Output of a DFT surrogate for real and hypothetical materials (not simulated directly).

When the interface of β-AlxIn1−xGaO3 (x = 0.5) with β-(InxGa1−x)2O3 (x = 0.125), (010) orientation, at the in-plane lattice constant of β-Al0.5Ga1.5O3 is calculated with an ML model of a dielectric-dependent hybrid + spin-orbit coupling (remark: this method failed a lab check), the VBO (β-Al0.5In0.5GaO3 relative to β-In0.25Ga1.75O3) is 0.27 eV.
We ran ML-r2SCAN on amorphous Se89Al6Y5 oxynitride with 14% N (remark: a learned potential made the glass) and found that its predicted bandgap energy with band tails included is 2.64 eV.
We ran ML-r2SCAN+rVV10 on Ag56Mg24Te20 glass (remark: a learned potential made the glass) and found that its mass per unit volume is 6.99 g/cm3.
We ran ML-r2SCAN+rVV10 on bilayer TaRhTe4 (remark: this method failed a lab check) and found that its energy per unit area required to separate the layers is 0.356 J/m².
We ran ML-HSE06 on K2PuAl6PbSe13(201) surface (space group P213, #198) (from the bulk band edges) and found that its ionization potential is 6.13 eV.
When manganese copper iridium oxide (Mn3Cu3Ir3O17) (space group I41md, #109) is calculated with ML-r2SCAN, the formation energy is -1.14 eV/atom.
We ran ML-r2SCAN with hybrid band edges on In2AsP with an a-Mg0.7Sc0.3O1.15 overlayer (remark: a learned potential made the glass; this method failed a lab check) and found that its CBO (Mg0.7Sc0.3O1.15 relative to In2AsP) is 2.76 eV.
We ran ML-HSE06 on Mn on Cu's site in BiCuPdSe3 (space group P212121) (remark: further charges may be stable) and found that its (+1/0) CTL above the VBM is 0.95 eV.
When P42/mnm TaO2(100) on top of F-43m BP(110) is calculated with ML-r2SCAN+rVV10 with HSE06 band edges (remark: this method failed a lab check), the electron injection barrier is 1.27 eV.
When β-Ga2O3(100) with an AuPb2 overlayer is calculated with ML-r2SCAN with HSE06 band edges (remark: this method failed a lab check), the electron injection barrier is 0.35 eV.
We ran ML-r2SCAN on CrCu3P4 (space group Pm) and found that its rigidity modulus is 57 GPa.
When aluminum molybdenum oxide (AlMoO3) (space group P21/c, #14) is calculated with ML-r2SCAN, the orientation-averaged linear expansion coefficient α(300 K) is 4.4 ppm/K.
We ran ML-r2SCAN+U+rVV10 on chromium vanadium fluoride (CrVF7) (space group P-1, #2) (remark: without LO-TO splitting) and found that its maximum zone-center phonon frequency (no LO-TO splitting) is 718 cm⁻¹.
When diamond(110) with a LaIr2 overlayer is calculated with ML-r2SCAN with HSE06 band edges (remark: this method failed a lab check), the electron injection barrier is 4.07 eV.
When P63/mmc ZrNi3(10-10) on top of Fd-3m C(110) is calculated with ML-r2SCAN+rVV10 with HSE06 band edges (remark: this method failed a lab check), the electron injection barrier is 4.30 eV.
When SiO2-MgO glass (molar ratio 55:45) is calculated with an ML model of a learned potential, the density (d) is 2.55 g/cm3.
We ran ML-r2SCAN+rVV10 on magnesium plutonium antimonide (Mg3PuSb) (space group P3m1, #156) (remark: without LO-TO splitting) and found that its maximum zone-center phonon frequency (no LO-TO splitting) is 251 cm⁻¹.
We ran ML-r2SCAN+rVV10 on Te52Si27Se21 glass (remark: a learned potential made the glass) and found that its E_form is -0.09 eV/atom.
We ran ML-r2SCAN+rVV10 on Te61Ga39 glass (remark: a learned potential made the glass) and found that its elastic modulus (E) is 29.5 GPa.
When Y9ZrSi3N8F3(021) surface (space group Cmmm, #65) is calculated with ML-r2SCAN+rVV10, the vacuum work function is 2.71 eV.
We ran ML-r2SCAN+rVV10 with HSE06 band edges on Cr(110) deposited on ZnGa2O4(001) (spinel structure) and found that its electron injection barrier is 0.48 eV.
When the (103) surface of AcSe2As2 (space group I4/mmm) is calculated with ML-r2SCAN, the vacuum work function is 4.29 eV.
When C on N's site in LaLiP3O2N5 (space group I4/m) is calculated with ML-HSE06 (remark: further charges may be stable), the (0/-1) CTL above the VBM is 1.84 eV.
When Si(001) with a Ta2B overlayer, with segregated Ti is calculated with ML-r2SCAN, the interface energy is 0.97 J/m².
We ran an ML model of the study of adsorption in HSE06+D4 (starting from r2SCAN's structures) on the (110) face of bismuth scandium zirconium oxide (Bi15ScZr8O40) (space group P1, #1) and found that its energy of adsorption of sulfur from D4-corrected HSE06 is 0.33 eV.
We ran ML-r2SCAN+rVV10 on monolayer MoSSe (S side down) on Zr(0001) and found that its work of adhesion W_adh for rigid separation is 3.19 J/m².
When Ni(001) deposited on LaOBr(001) (matlockite structure) is calculated with ML-r2SCAN+rVV10 with HSE06 band edges, the electron injection barrier is 1.42 eV.
When Nb2Se3 on Si(110), with segregated Te is calculated with ML-r2SCAN, the interface energy is 0.98 J/m².
We ran ML-r2SCAN+rVV10 on Ba3Sr4O7 (space group P43212) and found that its hole effective mass is 2.08 m_e.
We ran ML-r2SCAN+U on samarium molybdenum oxide (SmMoO3) (space group Cmcm, #63) and found that its CBM effective mass is 1.18 m_e.
We ran ML-r2SCAN with HSE06 band edges on Br on O's site in CaSn(BO3)2 (space group R-3) (in the growth that favours it most) (remark: further charges may be stable) and found that its midgap formation energy is 2.37 eV.
When bilayer Sb2Se2Te is calculated with ML-r2SCAN+rVV10 (remark: this method failed a lab check), the energy per unit area required to separate the layers is 0.310 J/m².